Estimated by a model fitted to DFT

{"formula": "tetragonal CoPt(001) on top of fluorite CaF₂(111)", "xc": "ML-r2SCAN+rVV10", "remark": "this method failed a lab check: work of separation", "interfacial work of separation [J/m²]": 0.58}
{"formula": "β-NaFeO2-structured MgSiN₂(100) covered by Pt(001)", "xc": "ML-r2SCAN+rVV10", "remark": "this method failed its lab check", "interfacial work of separation [J/m²]": 2.51}
{"formula": "cubic FeCo(110) on top of cubic K₂O(111)", "xc": "ML-r2SCAN+rVV10", "remark": "this method failed a lab check: work of separation", "interfacial work of separation [J/m²]": 0.71}
{"formula": "bcc Mo(110) on top of rhombohedral RbNdSe₂(0001)", "xc": "ML-r2SCAN+rVV10", "remark": "this method failed a lab check: work of separation", "interfacial work of separation [J/m²]": 0.35}
{"formula": "cubic Ge(111) on top of orthorhombic YAlO₃(100)", "xc": "ML-r2SCAN+rVV10", "interfacial work of separation [J/m²]": 1.18}
{"formula": "orthorhombic CuTe(001) on top of tetragonal CuGaS₂(110)", "xc": "ML-r2SCAN+rVV10", "remark": "this method failed a lab check: work of separation", "interfacial work of separation [J/m²]": 0.23}
{"formula": "cubic DyH₂(110) on top of cubic Y₂O₃(110)", "xc": "ML-r2SCAN+rVV10", "remark": "this method failed a lab check: work of separation", "interfacial work of separation [J/m²]": 1.81}
{"formula": "Fe(110) on B-ended AlB2(0001) (aluminium diboride structure)", "xc": "ML-r2SCAN+rVV10", "remark": "this method has passed no lab check, and failed one on pairs that react", "interfacial work of separation [J/m²]": 4.35}
{"formula": "antiperovskite K₃AuO(100) on top of trigonal BaSb₂O₆(101̄2)", "xc": "ML-r2SCAN+rVV10", "interfacial work of separation [J/m²]": 1}
{"formula": "β-W(110) on top of tetragonal BaNb₇O₉(001)", "xc": "ML-r2SCAN+rVV10", "interfacial work of separation [J/m²]": 2.11}
{"formula": "Pnma MoGe2(001) on C2/m Nb2Se(100)", "xc": "ML-r2SCAN+rVV10", "interfacial work of separation [J/m²]": 2.52}
{"formula": "Pnma SrIn2O4(100) on R-3m YOF(0001)", "xc": "ML-r2SCAN+rVV10", "interfacial work of separation [J/m²]": 0.69}
{"formula": "tetragonal TiGa₃(112) on top of ferroelectric orthorhombic ZrO₂(110)", "xc": "ML-r2SCAN+rVV10", "remark": "this method failed a lab check: work of separation", "interfacial work of separation [J/m²]": 1.54}
{"formula": "tetragonal Ti₃Ge(101) on top of tetragonal Mo₅Ge₃(101)", "xc": "ML-r2SCAN+rVV10", "interfacial work of separation [J/m²]": 4.18}
{"formula": "I41/amd Sn(110) on Amm2 BaTiO3(100)", "xc": "ML-r2SCAN+rVV10", "remark": "this method failed a lab check: work of separation", "interfacial work of separation [J/m²]": 0.63}
{"formula": "orthorhombic ZrPtGe(001) on top of cubic V₃Si(100)", "xc": "ML-r2SCAN+rVV10", "interfacial work of separation [J/m²]": 3.88}
{"formula": "O-ended delafossite-structured PdCoO₂(0001) covered by Ca(111)", "xc": "ML-r2SCAN+rVV10", "remark": "this method has passed no lab check, and failed one on pairs that react", "interfacial work of separation [J/m²]": 5.27}
{"formula": "orthorhombic Gd₃NbO₇(010) on top of trigonal Rb₂PtC₂(101̄0)", "xc": "ML-r2SCAN+rVV10", "interfacial work of separation [J/m²]": 0.7}
{"formula": "Fm-3m Ca(111) on P-3m1 NiTe2(0001)", "xc": "ML-r2SCAN+rVV10", "interfacial work of separation [J/m²]": 2.13}
{"formula": "rhombohedral CuGaO₂(011̄2) on top of orthorhombic Sr₂In₂O₅(100)", "xc": "ML-r2SCAN+rVV10", "interfacial work of separation [J/m²]": 1.44}
{"formula": "ZrO₂(100) (polar orthorhombic hafnia type) covered by Sn(100)", "xc": "ML-r2SCAN+rVV10", "remark": "this method failed a lab check: a work of adhesion's change between two substrates", "interfacial work of separation [J/m²]": 0.48}
{"formula": "CsCl-type TbZn(110) on top of cementite-type Cr₃C(010)", "xc": "ML-r2SCAN+rVV10", "interfacial work of separation [J/m²]": 3.83}
{"formula": "tetragonal TiAl₃(101) on top of trigonal CaI₂(0001)", "xc": "ML-r2SCAN+rVV10", "remark": "this method failed a lab check: work of separation", "interfacial work of separation [J/m²]": 0.32}
{"formula": "orthorhombic Cu₂SnTe₃(010) on top of hexagonal Si₃N₄(112̄0)", "xc": "ML-r2SCAN+rVV10", "remark": "this method failed a lab check: work of separation", "interfacial work of separation [J/m²]": 1.08}
{"formula": "Pnma Ni2Ge(100) on Cmmm Nb5B6(010)", "xc": "ML-r2SCAN+rVV10", "interfacial work of separation [J/m²]": 4.14}
{"formula": "V(110) on SnO2-ended BaSnO3(001) (cubic perovskite structure)", "xc": "ML-r2SCAN+rVV10", "remark": "this method failed a lab check: a work of adhesion's change between two substrates", "interfacial work of separation [J/m²]": 4.26}
{"formula": "hexagonal Pd₂Si(112̄1) on top of monoclinic Ta₂O₅(100)", "xc": "ML-r2SCAN+rVV10", "remark": "this method failed a lab check: work of separation", "interfacial work of separation [J/m²]": 1.14}
{"formula": "wurtz-kesterite Ag₂ZnSiS₄(010) on top of trigonal La₂O₂Se(011̄1)", "xc": "ML-r2SCAN+rVV10", "interfacial work of separation [J/m²]": 0.61}
{"formula": "MAX-phase Ti₂AlN(0001) on top of β-ZrMo₂O₈(201̄)", "xc": "ML-r2SCAN+rVV10", "remark": "this method failed a lab check: work of separation", "interfacial work of separation [J/m²]": 4.52}
{"formula": "tetragonal TiAl₃(001) on top of tetragonal InGaSb₂(100) [zincblende (110)]", "xc": "ML-r2SCAN+rVV10", "remark": "this method failed a lab check: work of separation", "interfacial work of separation [J/m²]": 1.85}
{"formula": "Mn5Si3-type Y₅Si₃(0001) on top of rhombohedral Fe₂O₃(0001)", "xc": "ML-r2SCAN+rVV10", "remark": "this method failed a lab check: work of separation", "interfacial work of separation [J/m²]": 3.46}
{"formula": "Fd-3m TiW(100) [bcc (100)] on P-6m2 ZrTe(11-20)", "xc": "ML-r2SCAN+rVV10", "interfacial work of separation [J/m²]": 2.37}